TaPd2 in contact with AlGaN2(0001) | ML-r2SCAN with HSE06 band edges (remark: this method failed a lab check) | electron barrier height 1.40 eV
Sc in Cu at 450 K | ML-r2SCAN | segregation free energy at grain boundaries (ΔF_seg) -0.86 eV
GaScAsP(11-20) slab (R3m), from the bulk band edges | ML-HSE06 | IP 4.66 eV
Cs2CrCl2F4 (C2) | ML-PBEsol+U | ion-clamped dielectric constant 2.65